| compound | symmetry | case | method | remark | result |
|---|---|---|---|---|---|
| Y2Ru2O7 | Fd-3m | - | ML-r²SCAN+U and HSE06 | - | static dielectric constant 17.3 |
| La<sub>6</sub>As<sub>3</sub>SeS<sub>2</sub> | C2/m | - | ML-r²SCAN+rVV10 | - | formation energy -2.16 eV/atom |
| gallium titanium nitride (GaTiN) | Cmcm | - | ML-DFT-PBEsol | - | bulk modulus 158 GPa |
| junction between BaHf<sub>0.25</sub>Ti<sub>0.75</sub>O<sub>3</sub> and KTa<sub>0.5</sub>Nb<sub>0.5</sub>O<sub>3</sub> on a (001) SrHfO<sub>3</sub> substrate | - | - | an ML model of a dielectric-dependent hybrid + SOC | this method failed a lab check | hole barrier from the first layer into the second -0.05 eV |
| HfN contact to α-Ga<sub>2</sub>O<sub>3</sub>(0001) | - | - | ML-r²SCAN with HSE06 band edges | this method failed a lab check | electron barrier 0.09 eV |
| amorphous germanium-silicon-arsenic-sulfur (16 at.% Ge, 11 at.% Si, 31 at.% As and 42 at.% S) | - | - | an ML model of a learned potential | - | density 3.10 g/cm³ |
| Fe-Co-Rh-W compound Fe<sub>8</sub>Co<sub>6</sub>RhW | P-31m | (0001) surface plane | ML-DFT-r2SCAN | - | surface energy 2.56 J/m2 |
| nickel zirconium oxide (Ni<sub>3</sub>ZrO<sub>5</sub>) | P3 | - | ML-r²SCAN+U+rVV10 | - | hole mass 5.1 m_e |
| Pt(100)–1L ZrNCl interface | - | - | ML-r²SCAN+rVV10 with HSE06 band edges | this method failed a lab check | electron barrier 0.51 eV |
| K3Cd2Cl7 | I4/mmm | - | ML-r²SCAN+rVV10 | without LO-TO splitting | highest zone-center phonon 283 cm-1 |
| lithium silver bismuth iodide (Li<sub>2</sub>AgBiI<sub>6</sub>) | R3 | - | ML-DFT-HSE06 | - | predicted band gap 3.01 eV |
| orthorhombic Ni<sub>2</sub>Si(101) contact to AlRhN<sub>2</sub>(100) [Pmc2<sub>1</sub>] [wurtzite (11-20)] | - | - | ML-r²SCAN+rVV10 with HSE06 band edges | this method failed a lab check | electron barrier 0.94 eV |
| La3Y3Nb3In4Ag3 | F-43m | - | ML-DFT-r2SCAN | - | plasma frequency 1.55 eV |
| amorphous Si<sub>34.1</sub>Ga<sub>6.5</sub>O<sub>22.6</sub>N<sub>36.9</sub> | - | - | ML-r²SCAN with HSE06's shift | a learned potential made the glass; this method failed a lab check | predicted Tauc gap 4.48 eV |
| amorphous Y/P-doped SiO<sub>2</sub> (9 cation % Y and 7 cation % P) | - | - | ML-DFT-r2SCAN | a learned potential made the glass | static dielectric constant 4.66 |
| CsRbSbCl<sub>5</sub> | R3m | - | ML-DFT-r2SCAN | - | electron effective mass 0.96 m_e |